Machine-learning estimates, not calculations

Tungsten diffusing interstitially in ZrO2 (space group P2_1/c, No. 14) (monoclinic, q = +1) was studied in ML-r²SCAN, where its migration barrier equals 2.84 eV.